ML-r²SCAN with HSE06 band edges predicts that Sn on the Ca site in SrCa₃TiN₄ (space group I4₁/a) (in the growth regime where the defect forms most readily) (remark: further charges may be stable) has a formation energy with the Fermi level at midgap of 1.30 eV.